In place of calculations or measurements, all entries below give a machine-learned model's estimate of what the named method would yield. Some random noise has been added.

Checked the estimated HSE06 binding energy (cost of moving the two defects far apart, all species neutral) for SnO2 (P42/mnm) containing substitutional H on the O site and the Ti_i defect as nearest neighbours and got 1.17 eV.
Method: estimated HSE06; property: neutral-pair binding energy; structure: Br occupying one Se site in the first coordination shell of an added Mo atom on top of the layer in monolayer WSe2; value: about 2.4 eV.
Going by estimated HSE06, the neutral-pair binding energy (positive when the pair is more stable than its separate neutral parts) for the Sr-on-Al substitution immediately neighbouring Cl substituting for O in Al2O3 (C2/m) should be 5.3 eV.
According to estimated HSE06, the neutral-pair binding energy (positive when the pair is more stable than its separate neutral parts) for Se occupying one O site immediately neighbouring one Ag atom in an interstitial position in quartz-type GeO2 equals -0.1 eV.
For an extra Co atom between lattice sites paired with an extra Ni atom between lattice sites at nearest-neighbour distance in rhombohedral LaAlO3, the defect binding energy (pair and separate parts all uncharged, positive means bound) at the estimated HSE06 level of theory is 0.2 eV.
Modelling an interstitial Fe atom and a single Ti atom replacing Zr on neighbouring sites in monoclinic ZrO2 with estimated HSE06, one finds that the pair stabilization energy (energy saved by combining two neutral defects into a neutral complex) is 1.3 eV.
The estimated HSE06 number for the neutral-state binding energy of the 1NN complex of a single Pd atom replacing Zn with one Fe atom in place of a host Zn atom in zinc-blende ZnSe is 1.7 eV.
In estimated HSE06, the defect-pair binding energy (all species neutral, positive for attraction) associated with the first-neighbour pair formed by Se at a site normally held by S and one Si atom in place of a host S atom in zinc-blende ZnS is 0.39 eV.
Turning to the 1NN complex of the N_O substitutional defect with one Sb atom in place of a host O atom in SnO2 (P42/mnm), the estimated HSE06 pair dissociation energy (energy needed to split the neutral pair into isolated neutral defects) amounts to about 1.2 eV.
In this work, the neutral-pair binding energy (positive when the pair is more stable than its separate neutral parts) for an extra vanadium atom between lattice sites adjacent to Zn on the Ga sublattice in β-Ga2O3 at the estimated HSE06 level is about 4.71 eV.
The predicted binding energy (drop in energy from two distant neutral defects to one neutral pair) for the Mo-on-Ga substitution next to one B atom in place of a host Ga atom in GaSb, using estimated HSE06, is 0.05 eV.
For the nearest-neighbour pair of substitutional Si on the Ga site and a single Mn atom replacing Ga in zinc-blende GaP, estimated HSE06 gives the binding energy (cost of moving the two defects far apart, all species neutral) as 0.64 eV.
With the estimated HSE06 functional, the defect-defect binding energy for Zn on the Ga sublattice adjacent to the Pt interstitial in GaAs (remark: all defects neutral) works out to about 1.51 eV.
Applied to one W atom in place of a host Zn atom immediately neighbouring interstitial Li in zinc-blende ZnSe, estimated HSE06 gives the neutral binding energy (referenced to the two isolated neutral defects, positive if pairing is favoured) as about 0.9 eV.
